Estimates for ideal, clean interfaces

We ran ML-predicted r²SCAN+rVV10 on Fm-3m Pd(100) on Fm-3m NbC(100) and found that its work of separation is 3.1 J/m².
When tetragonal WB(001) on cubic Au(100) is calculated with ML-predicted r²SCAN+rVV10, the work of separation is 2.7 J/m².